# Values estimated by a neural network (not calculations)

ML-r2SCAN+U and HSE06 run on Cs2Fe2HfO3(PO4)2 in R32 finished: refraction index = 1.75
ML-PBE0, of the electrons alone, at long wavelengths run on Li3Ba2SbO6 in C2/m finished: refraction index = 1.82
ML-r2SCAN and r2SCAN+rVV10 run on InAlCa3As4 in P-1 finished: refraction index = 3.02
ML-r2SCAN+U+rVV10 and HSE06 run on MoN2F4 in P-1 finished: refraction index = 1.498
ML-r2SCAN run on Ag3LiS2 in Ibam finished: refraction index = 2.58
ML-HSE06 run on LaMnLiO3 in P-6 finished: refraction index = 2.04
ML-r2SCAN run on BaTa2O6 (barium metatantalate) in Pbcn finished: refraction index = 2.03
ML-r2SCAN run on K8N2Te in I4_1md finished: refraction index = 2.10
ML-r2SCAN, of the electrons alone, at long wavelengths run on BiY2TlO7 in C2 finished: refraction index = 2.21
ML-r2SCAN+U and HSE06 run on NaFeF3 (sodium iron trifluoride) in Cmmm finished: refraction index = 1.451
ML-HSE06 run on Cu2MgPt3O8 in P4332 finished: refraction index = 2.79
ML-r2SCAN run on NaTaO2 in P63/mmc finished: refraction index = 2.65
ML-r2SCAN run on V3Nb5Mg2O20 in Pnc2 finished: refraction index = 2.45
ML-r2SCAN run on Zr2BaO5 in Cmcm finished: refraction index = 1.99
ML-r2SCAN and r2SCAN+rVV10 run on LiNaK2Te2 in Ibam finished: refraction index = 2.00
ML-HSE06 run on Mg6Sn2Si in Immm finished: refraction index = 3.80
ML-HSE06 run on Y3TaO7 in C2221 finished: refraction index = 1.98
ML-HSE06 run on SbO2F in Cc finished: refraction index = 1.83
ML-HSE06 run on BeIn2TeS3 in P1 finished: refraction index = 2.50
ML-r2SCAN run on Au3SbO7 in Cmcm finished: refraction index = 2.56
ML-HSE06 run on Ba2SrLi3Y3Te9 in P-1 finished: refraction index = 2.51
ML-HSE06 run on Ba4Sb2O in I4/mmm finished: refraction index = 2.77
ML-PBEsol+U run on Sc2PtMgO6 in R3 finished: refraction index = 2.34
ML-r2SCAN, of the electrons alone, at long wavelengths run on TiLi2S3 in C2/c finished: refraction index = 3.02
ML-r2SCAN run on AlSi10Ni6As4P9 in P3 finished: refraction index = 4.22
ML-HSE06 run on CuSmBaS3 in Cmcm finished: refraction index = 2.38
ML-HSE06, of the electrons alone, at long wavelengths run on Ca2SiSe4 in Pnma finished: refraction index = 2.13
ML-HSE06 run on CsBaLiMo2O8 in P-1 finished: refraction index = 1.67
ML-r2SCAN+U and HSE06 run on V2MgF12 in P2_1 finished: refraction index = 1.527
ML-HSE06 run on ZnBe2Si3N6 in Pbcm finished: refraction index = 2.06
ML-r2SCAN run on ordered Na0.5K1.5O in Ibam finished: refraction index = 1.70
ML-HSE06 run on TaBa3LiO6 in R-3c finished: refraction index = 1.93